Q: What does ML-r2SCAN+rVV10 give for the ML ZrS₂/Ta₂Se interface?
A: The work of separation without relaxation is 0.43 J/m2.

Task: estimate the ML-r2SCAN+rVV10 result for the ML phosphorene/As (0001) interface.
Answer: work of separation without relaxation 0.31 J/m2

Q: What does ML-r2SCAN+rVV10 give for the ML SnS₂/W (110) interface?
A: The work of separation without relaxation is 7.60 J/m2.

Task: estimate the ML-r2SCAN+rVV10 result for the ML WSSe (S side down)/Al (111) interface.
Answer: work of separation without relaxation 0.39 J/m2

Task: estimate the ML-r2SCAN+rVV10 result for monolayer WSi2N4 on Sn(101).
Answer: work of separation without relaxation 0.29 J/m2

Task: estimate the ML-r2SCAN+rVV10 result for the ML HfSe₂/ZrSiSe interface.
Answer: work of separation without relaxation 0.26 J/m2

Q: What does ML-r2SCAN+rVV10 give for the ML PtSe₂/Cd (101̄0) interface?
A: The work of separation without relaxation is 0.50 J/m2.

Task: estimate the ML-r2SCAN+rVV10 result for monolayer PdSe2 on TiS2.
Answer: work of separation without relaxation 0.28 J/m2